Provenance: each value below was estimated by a machine-learned model emulating the named method, and none was calculated or measured. Some random noise has been added.

For Ni on Ge's site next to interstitial Cr in diamond-cubic Ge (Fd-3m), the pairing energy (> 0 is attractive) for neutral defects at the ML-estimated HSE level of theory is 2.1 eV.
Question: For the Sb_Y-Sc_i associate in cubic yttrium(III) oxide, what is the Eb (positive = bound) for neutral defects in ML-estimated HSE? Answer: 2.61 eV.
Our ML-estimated r²SCAN estimate of the segregation energy per dopant atom for interstitial zirconium at the Si (111) face beneath a layer of HfRh₃ (remark: an idealized interface) is -2.7 eV.
Turning to substitutional magnesium on the Si site at the plane of contact between amorphous Hf₀.₅Zr₀.₅O₁.₄₅N₀.₃₆ and Si (001) (remark: an idealized interface; a learned potential made the glass), the ML-estimated r²SCAN segregation energy (dopant energy at the best interface site minus that inside the semiconductor) amounts to about -2.1 eV.
The entry for an interface holding 10.2 atoms/nm² of carbon between Al (001) and Ga₂O₃ (010) (β-gallia type) (remark: not checked against measurements) records the ML-estimated r²SCAN relaxed work of separation as 1.12 J/m^2.
For the binding energy Eb (> 0 is attractive) for neutral defects for a defect pair of a ruthenium substitutional on silicon and an arsenic substitutional on silicon in zinc-blende SiGe (an ordered alloy), the ML-estimated HSE value is 1.17 eV.
We report the ML-estimated HSE pairing energy for neutral pair from neutral constituents (energy released on pairing) for the Hᵢ–Feᵢ complex in HfO₂ (Pca2₁, no. 29) as about 0.7 eV.
Checked the ML-estimated r²SCAN dopant segregation energy (best interface site relative to the semiconductor interior, negative if the interface is preferred) for the amorphous Nb₂O₅/Si (001) heterointerface hosting the vanadium interstitial (remark: an idealized interface; a learned potential made the glass) and got -0.1 eV.
